Estimates, from a fitted model

Columns: ML-estimated direct gap [eV]; ML-estimated forbidden gap [eV]; ML-estimated linear coefficient of thermal expansion [10⁻⁶/K]
La1.48Bi0.52S3: 1.83, 1.53, 14.3
CsBaPSe$_4$: 2.68, 2.85, 23.7
ZnAl$_{1.2}$Ga$_{0.8}$O$_4$: 6.01, 5.69, 7.1
TlHICl: 3.63, 3.48, 32.8
CaI$_{1.99}$Br$_{0.01}$: 5.59, 5.97, 28.7
CdEr$_{0.8}$Y$_{0.2}$CuSe$_3$: 1.97, 1.72, 11.0
Bi$_2$Te$_{2.2}$Se$_{0.8}$: 0.19, 0.24, 15.0
CeCuP$_2$S$_6$: 1.90, 2.13, 12.8
Si0.06Ge0.9Fe0.0008Sn0.0392: 0.79, 0.64, 6.6
Rb$_2$Na$_5$InO$_5$: 3.72, 3.22, 22.8
Rb$_{1.89}$N$_{0.11}$H$_{0.48}$TeCl$_6$ (Fm$\bar{3}$m, cubic): 3.37, 2.56, 39.6
Sn$_{0.97}$In$_{0.03}$S: 1.27, 1.09, 15.1
Ag$_2$BeSiSe$_4$: 2.72, 2.77, 8.0
CeMg$_3$N$_3$: 2.03, 2.03, 10.8
Ag$_2$SiS$_3$: 2.91, 2.77, 9.7
Co$_4$SiC$_4$ (P6$_3$mc, hexagonal): 0.77, 0.65, 8.8
GaP0.98Bi0.02: 2.26, 2.15, 4.9
Ge$_2$S$_3$: 2.51, 2.44, 16.9
PrEuTe$_3$Ag: 1.25, 1.24, 13.9
TbPS: 1.09, 1.33, 11.1
SrYCuSe$_3$: 2.27, 2.10, 14.7
As$_{0.09}$P$_{0.91}$: 1.44, 0.44, 10.1